Machine-learning estimates, not calculations

At the ML-r²SCAN+rVV10 level, Ba(110) on Ta-ended Ta2N(0001) (ε-Fe2N structure) (remark: this method has passed no lab check, and failed one on pairs that react) shows an ideal work of separation of 2.1 J m⁻². According to ML-r²SCAN+rVV10, the Pt(001)/MgAl2O4(001) interface (remark: this method failed a lab check: a work of adhesion's change between two substrates) has an ideal work of separation of 1.1 J m⁻². According to ML-r²SCAN+rVV10, Na(110) on Ta3N5(110) (pseudobrookite structure) (remark: this method failed its lab check) has an ideal work of separation of 1 J m⁻². According to ML-r²SCAN+rVV10, RuAl(110) [Pm-3m] on a PdAs2(100) [Pa-3] substrate has an ideal work of separation of 2.6 J m⁻². At the ML-r²SCAN+rVV10 level, RbAu(110) [Pm-3m] on a GaAs(110) [F-43m] substrate shows an ideal work of separation of 0.7 J m⁻². At the ML-r²SCAN+rVV10 level, Pbcn Mo2C(101) on Pnma Pt2Ge3(100) shows an ideal work of separation of 3.9 J m⁻². According to ML-r²SCAN+rVV10, CaTe(100) [Fm-3m] on a LaOCl(001) [P4/nmm] substrate has an ideal work of separation of 0.3 J m⁻². At the ML-r²SCAN+rVV10 level, F-43m CuBr(111)A on R-3m KSmS2(0001) shows an ideal work of separation of 0.4 J m⁻². According to ML-r²SCAN+rVV10, PaAs2(001) [P4/nmm] on a HfTe3(001) [P2_1/m] substrate has an ideal work of separation of 0.7 J m⁻². According to ML-r²SCAN+rVV10, ScAlN2(010) [Pmc2_1] [wurtzite (10-10)] on a NdBO3(101) [Pnma] substrate has an ideal work of separation of 1.7 J m⁻². According to ML-r²SCAN+rVV10, AuSn4(010) [Ccce] on a Pd2B(010) [Pnnm] substrate has an ideal work of separation of 1.8 J m⁻². At the ML-r²SCAN+rVV10 level, MoP(10-10) [P-6m2] on a BaPdS2(110) [Cmcm] substrate (remark: this method failed a lab check: work of separation) shows an ideal work of separation of 0.7 J m⁻².